Predictions of a model fitted to DFT for possibly hypothetical materials (not calculations)

| compound | symmetry | system | theory | remark | result |
|---|---|---|---|---|---|
| CrAu₆Zn | R3m | - | ML-r2SCAN | - | ΔHf -0.07 eV/atom |
| PtGa | Pm3̄m | - | ML-r2SCAN | without LO-TO splitting | highest-frequency Γ mode without LO–TO splitting 160 cm-1 |
| Ru (0001) in contact with KCl (110) (rock salt structure) | - | - | ML-r²SCAN+rVV10 with HSE06 band edges | - | ΦBn 2.53 eV |
| a-Hf₁₉.₁La₁₁.₆Mg₆.₈O₆₂.₅ | - | - | ML-r²SCAN+rVV10 | a learned potential made the glass | density ρ 7.54 g/cm^3 |
| Ti₃MnGeC₂S | P4/nmm | - | ML-HSE06 | - | estimated bandgap 0.00 eV |
| amorphous La44Hf35Al21 oxide | - | - | ML-r2SCAN | a learned potential made the glass | dielectric constant κ (static) 19.8 |
| Ga₂Ti₂O₇ | P2₁/c | - | ML-r2SCAN | - | ion-clamped dielectric constant (r²SCAN) 3.87 |
| bilayer IrCdTe₄ | - | - | ML-r²SCAN+rVV10 | this method failed a lab check | reversible work of separation per unit interface area 0.617 J m⁻² |
| LaTe contact to AlGaN₂ (101̄0) | - | - | ML-r²SCAN with HSE06 band edges | this method failed a lab check | ΦBn 1.47 eV |
| Na₆ZnTe₃ | I4/mmm | - | ML-G0W0 with spin-orbit coupling | - | estimated bandgap 2.16 eV |
| In₀.₃₁₂₅Ga₀.₆₈₇₅As/Al₀.₆₂₅Ga₀.₃₇₅As₀.₅Sb₀.₅ heterostructure, strained to InP (001) | - | - | ML-HSE06+SOC | this method failed a lab check | VBM of the first layer relative to the second layer -0.04 eV |
| AuInS₂ | Ibam | (100) surface | ML-r2SCAN | - | γ_surf 0.24 J m⁻² |
| GeSi₂S₆ | C2/c | - | ML-r²SCAN+rVV10 | without LO-TO splitting | highest-frequency Γ mode without LO–TO splitting 582 cm-1 |
| TlAs | P-1 | - | ML-r2SCAN | - | Drude plasma frequency 2.71 eV |
| amorphous B80Cr20 oxynitride with 70% N | - | - | ML-r²SCAN with HSE06's shift | a learned potential made the glass; this method failed a lab check | estimated Tauc band gap 3.48 eV |
| CrZrTaO₆ | P4₂nm | neutral O monovacancy, O-rich chemical potentials | ML-r2SCAN | - | E_f 5.94 eV |
| Ag3(AsO4)2·8H2O | C2/m | - | ML-r²SCAN+rVV10 | - | ΔHf -0.99 eV/atom |
| VPd₃ contact to InGaAs₂ (001) | - | - | ML-r²SCAN with HSE06 band edges | this method failed a lab check | ΦBn 0.03 eV |
| VPO₄F₂ | R3 | - | ML-r²SCAN+rVV10 | without LO-TO splitting | highest-frequency Γ mode without LO–TO splitting 1153 cm-1 |
| Sr₂Ga₁₂Cu₆Ni₁₀Au₃ | P1̄ | (001) surface | ML-RPBE | - | RPBE-calculated hydrogen adsorption energy ΔE_H* -0.03 eV |
| a-Si₂₈.₆Ca₅Zn₂.₁O₆₄.₃ | - | - | ML-r²SCAN with HSE06's shift | a learned potential made the glass; this method failed a lab check | estimated Tauc band gap 6.34 eV |
| ZrB₂ (zirconium diboride) | P6/mmm | (101̄1) surface | an ML model of the study of adsorption in HSE06 (starting from r²SCAN's structures) | - | ΔE_H* (HSE06) -1.08 eV |
| Fr₂RaAm₂O₇ | I4/mmm | - | ML-r2SCAN | - | ΔHf -2.48 eV/atom |
| HfUC | Imma | neutral C monovacancy, C-rich chemical potentials | ML-r2SCAN | - | E_f 2.76 eV |